* Al0.625Ga0.375As0.8125P0.1875/Al0.125Ga0.875As0.8125P0.1875 grown on InP(001): ML-HSE06 + SOC (remark: this method failed a lab check) barrier height for holes going from Al0.625Ga0.375As0.8125P0.1875 to Al0.125Ga0.875As0.8125P0.1875 -0.28 eV
* KDySe2 (R-3m), (0001) surface: ML-r2SCAN specific surface energy 0.50 J/m²
* Y4Mg4InGa (R-3m, rhombohedral): ML-r2SCAN Drude plasma energy ħΩ_p 2.75 eV
* C4H14N2O6P2Zn2 (P21/c, monoclinic), at T = 300 K: ML-r2SCAN+U phonon thermal conductivity of the isotopically pure crystal 1.58 W/mK